compound, symmetry, method, static dielectric constant κ
AgGaSiSe4, "I-4, no. 82", ML-r2SCAN and r2SCAN+rVV10, 9.3